Task: estimate the ML-r2SCAN+rVV10 result for Ce2K3PuSe6 in C2/m, monoclinic.
Answer: effective mass of electrons 27.1 m_0

Task: estimate the ML-r2SCAN+rVV10 result for PH27C14N18O11 in P31c, trigonal.
Answer: ΔHf -0.42 eV atom⁻¹